Estimated by a model fitted to DFT

{"formula": "Fm-3m ScAs(100) on P4/nmm PbClF(001)", "xc": "ML-r2SCAN+rVV10", "remark": "this method failed a lab check: work of separation", "work of separation [J/m²]": 0.31}
{"formula": "Fm-3m Rh(111) on Fm-3m Co2FeAl(110)", "xc": "ML-r2SCAN+rVV10", "work of separation [J/m²]": 4.81}
{"formula": "rhombohedral Te4O9(0001) on top of cubic K2Se(111)", "xc": "ML-r2SCAN+rVV10", "work of separation [J/m²]": 0.68}
{"formula": "orthorhombic IrGe(001) on top of hexagonal MoSe2(0001)", "xc": "ML-r2SCAN+rVV10", "remark": "this method failed a lab check: work of separation", "work of separation [J/m²]": 0.56}
{"formula": "monoclinic Ni3Sn4(001) on top of hexagonal Hf3Al3C5(0001)", "xc": "ML-r2SCAN+rVV10", "work of separation [J/m²]": 2.49}
{"formula": "W(110) on TiAl-ended Ti3AlN(111) (antiperovskite structure)", "xc": "ML-r2SCAN+rVV10", "remark": "this method has passed no lab check, and failed one on pairs that react", "work of separation [J/m²]": 5.55}
{"formula": "tetragonal BaTiO3(100) on top of monoclinic Te2O5(100)", "xc": "ML-r2SCAN+rVV10", "work of separation [J/m²]": 0.91}
{"formula": "Nb(110)/B-terminated ScB2(0001)", "xc": "ML-r2SCAN+rVV10", "remark": "this method has passed no lab check, and failed one on pairs that react", "work of separation [J/m²]": 7.16}
{"formula": "hexagonal CoSn(10-10) on top of tetragonal Mn2Au(001)", "xc": "ML-r2SCAN+rVV10", "work of separation [J/m²]": 3.16}
{"formula": "hexagonal NiSb(0001) on top of cubic Si(111)", "xc": "ML-r2SCAN+rVV10", "remark": "this method failed a lab check: work of separation", "work of separation [J/m²]": 3.77}
{"formula": "hexagonal Ni3N(0001) on top of tetragonal SnO2(100)", "xc": "ML-r2SCAN+rVV10", "remark": "this method failed a lab check: work of separation", "work of separation [J/m²]": 2.07}
{"formula": "Sr(111)/Ta2Si(101)", "xc": "ML-r2SCAN+rVV10", "remark": "this method has passed no lab check, and failed one on pairs that react", "work of separation [J/m²]": 1.78}
{"formula": "tetragonal MoSi2(001) on top of cubic TaIr3(100)", "xc": "ML-r2SCAN+rVV10", "work of separation [J/m²]": 5.33}
{"formula": "Pm-3m TbMg(100) on I4/mmm Mn2Au(001)", "xc": "ML-r2SCAN+rVV10", "work of separation [J/m²]": 2.88}
{"formula": "Fm-3m LaMg3(111) on R3m MoS2(0001)", "xc": "ML-r2SCAN+rVV10", "remark": "this method failed a lab check: work of separation", "work of separation [J/m²]": 1.14}
{"formula": "R-3m PtCoO2(0001) on Fm-3m Co(110)", "xc": "ML-r2SCAN+rVV10", "work of separation [J/m²]": 5.51}
{"formula": "cubic Ba2MgWO6(110) on top of cubic InP(110)", "xc": "ML-r2SCAN+rVV10", "work of separation [J/m²]": 0.72}
{"formula": "Fm-3m Cu(100) on I-42d ZnSnSb2(110)", "xc": "ML-r2SCAN+rVV10", "remark": "this method failed a lab check: work of separation", "work of separation [J/m²]": 1.81}
{"formula": "rhombohedral PtTe(0001) on top of monoclinic CuAl(10-1)", "xc": "ML-r2SCAN+rVV10", "work of separation [J/m²]": 1.03}
{"formula": "I4/mmm Pt2Si(112) on Pm-3m Ca3SnO(110)", "xc": "ML-r2SCAN+rVV10", "remark": "this method failed a lab check: work of separation", "work of separation [J/m²]": 2.03}
{"formula": "cubic V(100) on top of hexagonal InN(10-10)", "xc": "ML-r2SCAN+rVV10", "remark": "this method failed a lab check: work of separation", "work of separation [J/m²]": 3.41}
{"formula": "F-43m AlAs(110) on I4/mmm Bi2O2Te(103)", "xc": "ML-r2SCAN+rVV10", "work of separation [J/m²]": 1.11}
{"formula": "orthorhombic TiSi(001) on top of orthorhombic Y3Ge5(010)", "xc": "ML-r2SCAN+rVV10", "work of separation [J/m²]": 1.76}
{"formula": "hexagonal Tm(0001) on top of cubic SrF2(111)", "xc": "ML-r2SCAN+rVV10", "remark": "this method failed a lab check: work of separation", "work of separation [J/m²]": 0.87}